{"compound": "Fr2VSeS2", "space_group": "#1", "system": "(1 0 0) surface plane", "method": "ML-r²SCAN+rVV10", "surface energy [J/m2]": 0.2}